Learned estimates of DFT results for known or invented materials (not simulated directly):

ML-HSE06 + SOC run on In0.125Al0.875P/In0.375Ga0.625P heterojunction, strained to GaAs0.5P0.5 (001) (remark: this method failed a lab check) finished: hole barrier from the first layer into the second = -0.5 eV
ML-r2SCAN run on Lu2 O2 Se1 (No. 164) finished: hole mass = 0.7 m_e
ML-HSE06 run on Ag8 Ce1 S8 Th1 (No. 1) finished: estimated band gap = 1.3 eV
ML-r2SCAN run on Al1 N4 Sr3 (No. 221), neutral Sr monovacancy (VSr), at the Sr-rich extreme finished: formation energy = 3.5 eV
ML-HSE06 + SOC run on Si0.0625Ge0.9375/In0.375Al0.625Sb heterojunction, strained to Ge (110) (remark: this method failed a lab check) finished: electron barrier from the first layer into the second = -0.2 eV
ML-r2SCAN run on Zr3PaCu3Si6Ir9 (Pm) finished: plasma frequency = 2.4 eV
ML-r²SCAN with HSE06 band edges run on Al2 Mg1 O4 (No. 227), Mg-on-Al antisite defect (MgAl) (remark: further charges may be stable) finished: transition level above valence band (0/-1) = 1.6 eV
ML-r2SCAN run on Sm2Zr2O5Se2 (I4/mmm) (remark: 4f levels left out) finished: estimated band gap = 2.2 eV